Approximate values: calculated results with some random noise added.

With approximate HSE06 + spin-orbit coupling, the E_c(GaAs0.375P0.625) - E_c(In0.25Ga0.75P) for the interface of Ga0.75In0.25P with GaP0.625As0.375, strained to GaAs0.125P0.875 (001) is about 0.15 eV.
Estimated binding energy (isolated defects minus complex) for neutral defects for the complex formed by a substitutional carbon impurity at the oxygen site and a vacancy on the oxygen sublattice (C_O–V_O) in HfO2 (Pca21, #29) (approximate HSE06 hybrid DFT): 3.18 eV.
With exchange and correlation described by approximate HSE06 hybrid DFT, the (2-/3-) triple acceptor level above the valence band for W on Hf's site next to a vacancy of Hf in monoclinic HfO2 (P21/c) (remark: W_Hf–v_Hf can rearrange into a lower defect) is about 4.72 eV.
Note that the approximate r²SCAN+rVV10 with HSE06 band edges E_c(BaNiF6) - E_c(C) for a rhombohedral BaNiF6(10-10)/cubic C(100) heterostructure is -3.61 eV.
The approximate r²SCAN with HSE06 band edges result for the n-type barrier height of the Sc3RuC4–SiGe(001) interface (remark: this method failed its lab check) is about 0.13 eV.
Here the ΔE_seg (In0.5Ga0.5P bulk → interface) for F as an interstitial at the interface of In0.5Al0.5P on In0.5Ga0.5P(001) (1.55×10¹⁴ per cm²) is given by approximate r2SCAN meta-GGA as -0.68 eV.
Approximate r²SCAN+rVV10 with HSE06 band edges predicts the E_v(BaTiO3) - E_v(SrZn2As2) for a tetragonal BaTiO3(100)/trigonal SrZn2As2(10-11) heterostructure to be -3.1 eV.
Result for Sn migration by the vacancy mechanism in Nb (Im-3m, bcc, on Nb's site, paired with a vacancy of Nb), approximate r2SCAN meta-GGA level, solute-vacancy binding energy (positive = attractive): about 0.41 eV.
